Estimated by a model fitted to DFT

compound & theory & remark & ideal work of separation (W$_{sep}$) [J/m^2] \\
\hline
Fm-3m LaMg3(110) on Pnma LaCrO3(001) & surrogate r²SCAN+rVV10 & this method failed a lab check: work of separation & 2.15 \\
tetragonal TiAl$_{3}$ (112) deposited on cubic HfB$_{12}$ (110) & surrogate r²SCAN+rVV10 & - & 4.08 \\
I4/mcm CsN3(112) on P42/mnm FeGa3(101) & surrogate r²SCAN+rVV10 & - & 0.7 \\
cubic ZrB$_{12}$ (100) deposited on scheelite-type CaZnF$_{4}$ (001) & surrogate r²SCAN+rVV10 & this method failed a lab check: work of separation & 1.26 \\
Fm-3m ScB12(110) on R-3 BiI3(01-12) & surrogate r²SCAN+rVV10 & this method failed a lab check: work of separation & 1.18 \\
tetragonal MoSi$_{2}$ (101) deposited on orthorhombic SrN$_{6}$ (001) & surrogate r²SCAN+rVV10 & this method failed a lab check: work of separation & 0.87 \\
rhombohedral KLaS$_{2}$ (10-11) deposited on rhombohedral Bi$_{4}$Te$_{3}$ (10-14) & surrogate r²SCAN+rVV10 & - & 0.48 \\
I-4 Zr3Te(100) on P42/ncm AuBr(001) & surrogate r²SCAN+rVV10 & this method failed a lab check: work of separation & 2.22 \\